{"compound": "Pb in the Pt matrix (T = 700 K)", "method": "ML-r2SCAN meta-GGA", "Gibbs energy of GB segregation [eV]": -0.56}
{"compound": "As in the Ti matrix (T = 650 K)", "method": "ML-r2SCAN meta-GGA", "Gibbs energy of GB segregation [eV]": -0.46}